Estimated by a model fitted to DFT

ML-estimated HSE06 predicts that a complex of a Pt_Si substitution and a Co interstitial in diamond cubic Si (Fd-3m) (remark: shallow levels aren't counted) has a +1/0 ionization level above the VBM of 0.48 eV.
ML-estimated r2SCAN predicts that interstitial Nb atoms in charge state +3 in bixbyite Y2O3 has a migration barrier of 1.89 eV.
estimated HSE06 predicts that a complex of Cl on the C sublattice and Mo at a site normally held by C at nearest-neighbour separation in 4H-SiC (P63mc) (remark: shallow levels aren't counted) has a ε(+5/+4) measured down from the conduction band edge of 2.6 eV.
ML-HSE06 gives a complex of Ni in place of one Hf atom and substitutional S on the O sublattice in monoclinic HfO2 a binding energy (positive if they attract) (Ni_Hf(-2) + S_O(+2) → Ni_Hf–S_O(0)) of 2.75 eV.
surrogate HSE06 predicts that Ti on the Hf sublattice in the first coordination shell of the Cl-on-O substitution in HfSiO4 (I41/amd) (remark: shallow levels aren't counted) has a +1/0 ionization level above the VBM of 3.25 eV.
ML-HSE06 predicts that the Ni_Ga-V_Ga pair in charge state -4 in GaN (wurtzite) has a migration energy of 2.28 eV.
estimated HSE06 predicts that Ga at a Hf site next to a S atom occupying an O site in Hf0.5Zr0.5O2 in hafnia's polar orthorhombic form, with Hf and Zr in alternate (001) planes (remark: shallow levels aren't counted) has a thermodynamic charge transition level (+1/-1) from the valence band of 2.34 eV.
ML-estimated HSE06 gives silver replacing a zinc atom paired with interstitial cobalt in wurtzite ZnO (P63mc) a charge-conserving binding energy for Ag_Zn(-1) + Co_i(+2) → Ag_Zn–Co_i(+1) of 1.53 eV.
estimated HSE06 gives a nearest-neighbor pair of Sr in place of one Be atom and Ca on the Be site in wurtzite BeO (remark: shallow levels aren't counted) a transition level above valence band (0/-2) of 8.63 eV.
ML-HSE06 gives a complex of a carbon atom occupying a phosphorus site and oxygen on the phosphorus site in zinc-blende GaP (F-43m) a complex binding energy with E_F at the conduction band's bottom of -0.15 eV.
surrogate HSE06 predicts that Sn replacing a Ca atom beside Na substituting for Ca in fluorite CaF2 has a binding energy (positive if they attract) (between neutral defects) of 4.26 eV.
surrogate HSE06 predicts that the Al_Ti-K_Ti complex in anatase TiO2 (I41/amd) (remark: shallow levels aren't counted) has a -2/-4 charge-state transition energy above the VBM of 2.05 eV.
ML-estimated HSE06 gives Ni migration by the interstitial mechanism in ZrO2 (P42/nmc) (tetragonal, charge +1) a migration barrier of 1.7 eV.
ML-predicted HSE06 predicts that Ta on B's site next to Y on B's site in zinc-blende BAs has a binding energy for E_F pinned at mid-gap of 0.21 eV.
estimated HSE06 gives Te on O's site next to interstitial Na in zircon (ZrSiO4) a binding energy (positive if they attract) (Te_O(0) + Na_i(+1) → Te_O–Na_i(+1)) of 0.35 eV.
ML-predicted HSE06 predicts that a Cl_O substitution paired with a F_i interstitial in cuprite Cu2O has a binding energy (positive if they attract) (Cl_O(-1) + F_i(-1) → Cl_O–F_i(-2)) of -0.04 eV.
estimated HSE06 predicts that the nearest-neighbour pair of one Cu atom in place of a host Ga atom and one N atom in place of a host O atom in β-Ga2O3 (remark: shallow levels aren't counted) has a transition level below conduction band (+3/+2) of 2.98 eV.
ML-estimated HSE06 predicts that Zn substituting for Al with Cl substituting for N as its nearest neighbour in wurtzite AlN (P63mc) has a binding energy (positive if they attract) (Cl_N(0) + Zn_Al(-1) → Cl_N–Zn_Al(-1)) of 0.82 eV.
ML-predicted HSE06 predicts that an extra, interstitial Co atom beside substitutional Cl on the O sublattice in sapphire (Al2O3) (remark: shallow levels aren't counted) has a +3/+2 charge-state transition energy above the VBM of 2.86 eV.
ML-estimated r2SCAN gives diffusing Ga interstitials [+3] in bulk 2H-MoS2 a migration energy of 1.14 eV.
ML-predicted HSE06 gives the Mo_In-Sb_In pair in zinc-blende InP (remark: shallow levels aren't counted) a E(+1/0) − E_VBM of 1.25 eV.
ML-HSE06 gives Be on La's site next to Mo on La's site in hexagonal La2O3 a charge-neutral pair binding energy of 3.34 eV.
surrogate HSE06 gives the Fe_W substitutional defect as a nearest neighbour of the Mo_W substitutional defect in 2H-WSe2 (P63/mmc) (remark: shallow levels aren't counted) a location of ε(0/-2) above the valence band edge of 1.1 eV.
ML-predicted HSE06 gives an extra, interstitial nickel atom beside phosphorus at a silicon site in sinoite (Si2N2O) a stabilization energy of the pair in P_Si(+1) + Ni_i(0) → P_Si–Ni_i(+1) of 0.39 eV.
ML-estimated HSE06 predicts that Sn on the Al sublattice in the first coordination shell of one Ge atom in place of a host Al atom in rhombohedral LaAlO3 (remark: shallow levels aren't counted) has a 0/-1 level below the conduction band minimum of 0.03 eV.
surrogate HSE06 gives Ca on Si's site next to interstitial F in alpha-quartz SiO2 (P3221) a pair binding energy for a Fermi level at mid-gap of -0.26 eV.
surrogate HSE06 gives Cl on the As sublattice with Be occupying one Ga site as its nearest neighbour in In0.5Ga0.5As, with In and Ga in alternate (001) planes (the real alloy is mostly random) an association energy for Be_Ga(-1) + Cl_As(+2) → Be_Ga–Cl_As(+1) of 0.86 eV.
ML-estimated HSE06 gives Ge on Zn's site next to a vacancy of S in zinc-blende ZnS an association energy for Ge_Zn(+2) + v_S(0) → Ge_Zn–v_S(+2) of 1 eV.
surrogate HSE06 predicts that C on N's site next to interstitial Cu in h-BN (remark: shallow levels aren't counted) has an energy of the 0/-2 transition above the valence band top of 5.46 eV.
ML-predicted r2SCAN gives Bi migration by the interstitial mechanism in InGaZnO4 (P2/m) (ordered crystalline, charge +5) a migration enthalpy of 2.04 eV.
surrogate HSE06 predicts that the Na_i defect in the first coordination shell of one Si atom in place of a host C atom in C (Fd-3m) has a pair binding energy (Si_C(0) + Na_i(+1) → Si_C–Na_i(+1)) of -0.18 eV.